Estimates, from a fitted model

# ML-estimated enthalpy of formation [eV per atom]; ML-estimated coefficient of thermal conductivity [W m⁻¹ K⁻¹]; ML-estimated Debye temperature [K]; ML-estimated volume per atom [Å^3]; ML-estimated highest optical phonon frequency [cm⁻¹]
Cs3K6TbPt3Br18: -1.56 0.444 120 35.5 239
Ba2Nb2O7: -3.18 1.30 370 14.53 857
calcium metaplumbate (CaPbO3): -1.99 2.77 380 13.69 591
Cs2KAuF6 (space group Fm-3m): -2.31 0.78 190 19.78 522
GeNI: -0.12 5.6 220 24.7 918
MgSn2Ni: -0.28 38.1 270 19.71 265
Lu3VO7: -3.46 1.48 400 12.50 859
W0.4S0.6F6: -2.16 1.08 170 14.11 1140
indium(III) chloride (InCl3): -1.40 1.69 170 26.5 309
Fe0.5Sc0.5CoO3: -2.07 7.4 570 10.12 692
Te5C4Se: 0.56 2.23 140 26.0 1242
Ba2SbF9: -3.41 1.48 260 15.65 593
Yb2Ta2Cr2O11: -3.17 4.00 450 11.49 829
magnesium bromate (Mg(BrO3)2): -0.62 2.19 280 14.64 896
Al4Co (space group P63/mmc): -0.32 22.4 530 14.84 418
AlBrO: -2.54 5.6 320 18.42 847